According to ML-r²SCAN, SrCu(SO₄)₂ (P1̄, no. 2) has a m_h of 9.4 m₀.

At the ML-r2SCAN+U level, Li₂Cu₂HfO₆ (Imm2, no. 44) shows a m_h of 2.51 m₀.

According to ML-r²SCAN, SrNdGaO₄ (P2₁/c, no. 14) has a m_h of 3.4 m₀.

According to ML-r2SCAN+rVV10, Hg2GaCl5 (P2/c) has a m_h of 2.51 m₀.